junction between PbZrO3 and LaSc0.75Y0.25O3 on LaAl0.75Sc0.25O3(001) by an ML model of a dielectric-dependent hybrid + spin-orbit coupling (remark: this method failed a lab check) => conduction band offset of LaSc0.75Y0.25O3 with respect to PbZrO3 2.30 eV
Mg2Ge3O8 in C2/m, Al on Mg's site by ML-r2SCAN with HSE06 band edges (remark: further charges may be stable) => (+/0) donor level above the valence band 5.19 eV
trigonal MgBe3SnN4 in P3m1 by ML-r²SCAN (remark: without LO-TO splitting) => ω_max(Γ) 854 1/cm
W(110) on La2O3(0001) (A-type sesquioxide structure) by ML-r2SCAN+rVV10 (remark: this method failed a lab check) => interfacial cleavage energy 1.62 J/m2
VRh on an InAlAs2(001) substrate by ML-r²SCAN => interfacial energy γ 0.46 J/m2
rhombohedral MgSc2ZrO6 in R3 by ML-r²SCAN => effective mass of a hole (m*h) 4.4 m₀
ScNi2Si2 in I4/mmm, (102) surface by ML-BEEF-vdW, on RPBE's structures => energy of adsorption Ead of hydrogen at the BEEF-vdW level -0.31 eV
hexagonal MgFe6Cu9Pd4Rh9 in P6_3/mmc by ML-r²SCAN => formation energy -0.12 eV/atom
Ag3Sn on a 3C-SiC(110) substrate by ML-r²SCAN => interfacial energy γ 2.28 J/m2
Ca2ZrO4 in Pbam, Pm on Ca's site by ML-r2SCAN with HSE06 band edges (remark: further charges may be stable; 4f levels left out) => (+/0) donor level above the valence band 4.96 eV
Al2AsP in R3m, P on Al's site, in the growth that favours it most by ML-r2SCAN+rVV10 with HSE06 band edges (remark: further charges may be stable) => midgap formation energy 1.84 eV
monoclinic TaV5C3 in C2/m, tantalum–vanadium anti-site defect pair, charge: 0 by ML-r²SCAN => E_f (close antisite pair) 0.27 eV
rhombohedral Eu2BiC3O5I3 in R3 by ML-HSE06 => ε∞ 3.94
Sr3WN4 in P-421c, interstitial H, in the growth that favours it most by ML-r2SCAN with HSE06 band edges (remark: further charges may be stable) => midgap formation energy 0.68 eV
SrHf0.75Sn0.25O3/KTaO3 on KTa0.75Nb0.25O3(001) by an ML model of a dielectric-dependent hybrid + spin-orbit coupling (remark: this method failed a lab check) => valence band offset of SrHf0.75Sn0.25O3 with respect to KTaO3 -0.30 eV
tetragonal YPa3N6 in P-42m, carbon substituting for nitrogen by ML-r2SCAN with HSE06 band edges (remark: further charges may be stable) => (+/0) donor level above the valence band 0.71 eV
tetragonal AgAlTe2(101)/cubic Ag2O(110) heterojunction by ML-r2SCAN+rVV10 with HSE06 band edges => valence band offset of AgAlTe2 with respect to Ag2O 0.34 eV
rhombohedral Y6NbBi in R3m by ML-r²SCAN => formation energy -0.14 eV/atom
IrO2 on a ZnTe(001) substrate by ML-r²SCAN => interfacial energy γ -0.77 J/m2
trigonal Nb12Fe21Ir2Ru (11-21) in P3m1 by ML-PBEsol => work function φ 4.32 eV
monoclinic Ba7Cu15B7PdSe30 in Pm by ML-optB88-vdW => predicted energy gap 0.00 eV
AuSb2 on a Ge(100) substrate by ML-r2SCAN with HSE06 band edges (remark: this method failed a lab check) => electron injection barrier 0.61 eV
rhombohedral Cu3IrGa4 in R3 by ML-r²SCAN => predicted energy gap 0.00 eV
amorphous Si40P35S25 by ML-r2SCAN+rVV10 (remark: a learned potential made the glass) => mass per unit volume 2.46 g/cm3